At the ML-RPBE level, a (103)-oriented surface of SrZn2As2 (space group #123) shows a DFT-RPBE adsorption energy E_ads of N of 1.51 eV. According to ML-RPBE, a (001)-oriented surface of Al11S16 (space group #115) has a DFT-RPBE adsorption energy E_ads of H of 0.18 eV. According to ML-RPBE, a (0001)-oriented surface of Ag5S3 (space group #194) has a DFT-RPBE adsorption energy E_ads of O of 2.29 eV. At the ML model of the study of adsorption in HSE06 (starting from r2SCAN+rVV10's structures) level, a (10-11)-oriented surface of DyMo3B2 (space group #191) shows a ΔE_Cl* (HSE06) of -2.53 eV. According to ML-r2SCAN, the (11-1) surface of La2Ir2Zn (space group C2/c) has a ΔE_ads(CH3) at the r²SCAN level of 0.19 eV. According to ML-RPBE, a (010)-oriented surface of HfPt2 (space group #65) has a DFT-RPBE adsorption energy E_ads of H of -0.17 eV. At the ML-RPBE level, a (010)-oriented surface of Mg3ZnCuAu3 (space group #63) shows a DFT-RPBE adsorption energy E_ads of H of 0.19 eV. At the ML-r2SCAN level, a (041)-oriented surface of RaBa (space group #63) shows an E_ad of Cl using r²SCAN of -3.05 eV. At the ML-RPBE level, a (001)-oriented surface of Ta4SiTe4 (space group #123) shows a DFT-RPBE adsorption energy E_ads of H of 0.80 eV. At the ML-RPBE level, the (130) surface of Pb3HfO (space group Cmcm) shows an energy of adsorption of CH3 (GGA-RPBE) of 0.65 eV. According to ML-RPBE, the (100) surface of Ce4Tl (space group I4/m) has a DFT-RPBE adsorption energy E_ads of H of -0.62 eV. According to an ML model of the study of adsorption in HSE06+D4 (starting from r2SCAN+rVV10's structures), the (110) surface of CoGaRhS4 (space group P4122) has an E_ads(O) from HSE06+D4 of 1.42 eV.